Output of a DFT surrogate for known or invented materials.

ML-r²SCAN run on NaCaScGa4GeO10 in P21, monoclinic finished: electron effective mass = 0.85 m_e
ML-r²SCAN run on RhSn/AlGaN2 (0001) metal-semiconductor junction finished: interface energy = 1.75 J/m²
ML-r²SCAN run on Mo2B2O9 in P21/c, (010) surface finished: ionization potential = 8.48 eV
ML-r2SCAN+rVV10 run on Cd4AlPTe4 in I-4, (100) surface finished: surface energy = 0.53 J/m2